Task: estimate the ML-HSE06 hybrid DFT result for Ca-site Nd (Nd_Ca) in Ca2Ge (Pnma) (remark: further charges may be stable; 4f levels left out).
Answer: transition level below conduction band (+1/0) 0.00 eV

Task: estimate the ML-r2SCAN meta-GGA result for ZnCo2Hf2 (Cmmm).
Answer: volume 15.8 Å³/atom

Task: estimate the ML-r²SCAN+rVV10 and r²SCAN result for VLiS2 (R-3m).
Answer: strongest infrared line's intensity 1086 km/mol

Q: What does ML-r²SCAN+rVV10 give for HgCuFrSiSe4 (I-4)?
A: The volume is 27.9 Å³/atom.

Q: What does ML-r2SCAN meta-GGA give for Ba2Au3CuSn4 (P-4m2)?
A: The interband ε2 (5 eV) is 6.11.

Task: estimate the ML-r²SCAN + spin-orbit coupling result for C19H16AgClN2 (Cc).
Answer: r2SCAN gap with the coupling 2.40 eV

Task: estimate the ML-r²SCAN+rVV10 result for a Ni3P(100)/TiW(100) [bcc (100)] junction.
Answer: contact potential 1.00 eV

Task: estimate the ML-r2SCAN meta-GGA result for the (01-12) surface plane of InYS3 (R-3).
Answer: estimated gap at face 2.11 eV